{"compound": "Cu2AgSbS4", "space_group": "P422, tetragonal", "method": "ML-r2SCAN shifted to the HSE06 gap", "photon energy at which the direct absorption coefficient reaches 1 μm⁻¹ [eV]": 0.88}
{"compound": "Al2CaTeS3", "space_group": "P-1, triclinic", "method": "ML-r2SCAN shifted to the HSE06 gap", "photon energy at which the direct absorption coefficient reaches 1 μm⁻¹ [eV]": 3.87}
{"compound": "Th2Na4Ge6Sb2Te15", "space_group": "C2/m, monoclinic", "method": "ML-r2SCAN+rVV10 shifted to the HSE06 gap", "photon energy at which the direct absorption coefficient reaches 1 μm⁻¹ [eV]": 1.47}
{"compound": "sodium yttrium rhodium oxide (Na3YRh2O6)", "space_group": "C2/m, monoclinic", "method": "ML-r2SCAN shifted to the HSE06 gap", "photon energy at which the direct absorption coefficient reaches 1 μm⁻¹ [eV]": 3.61}
{"compound": "lithium zirconium phosphide (Li5ZrP3)", "space_group": "C2/c, monoclinic", "method": "ML-r2SCAN shifted to the HSE06 gap", "photon energy at which the direct absorption coefficient reaches 1 μm⁻¹ [eV]": 1.43}
{"compound": "magnesium cadmium cobalt oxide (Mg3Cd5CoO10)", "space_group": "R3m, rhombohedral", "method": "ML-r2SCAN shifted to the HSE06 gap", "photon energy at which the direct absorption coefficient reaches 1 μm⁻¹ [eV]": 1.90}
{"compound": "CsMnI2", "space_group": "R-3m", "method": "ML-r2SCAN shifted to the HSE06 gap+SOC", "photon energy at which the direct absorption coefficient reaches 1 μm⁻¹ [eV]": 3.49}
{"compound": "CrC7O5NHF2", "space_group": "P-1, triclinic", "method": "ML-r2SCAN+rVV10 shifted to the HSE06 gap", "photon energy at which the direct absorption coefficient reaches 1 μm⁻¹ [eV]": 3.34}
{"compound": "PrMo2O9Br", "space_group": "Pbcm, orthorhombic", "method": "ML-r2SCAN shifted to the HSE06 gap", "photon energy at which the direct absorption coefficient reaches 1 μm⁻¹ [eV]": 3.67}
{"compound": "InAlMo2O8", "space_group": "P-3m1", "method": "ML-r2SCAN+U shifted to the HSE06 gap", "photon energy at which the direct absorption coefficient reaches 1 μm⁻¹ [eV]": 4.36}
{"compound": "BaLi9Cd6Pb2F27", "space_group": "Pm", "method": "ML-r2SCAN shifted to the HSE06 gap", "photon energy at which the direct absorption coefficient reaches 1 μm⁻¹ [eV]": 6.06}
{"compound": "indium chromium fluoride (InCrF6)", "space_group": "R-3, rhombohedral", "method": "ML-r2SCAN+U shifted to the HSE06 gap", "photon energy at which the direct absorption coefficient reaches 1 μm⁻¹ [eV]": 5.77}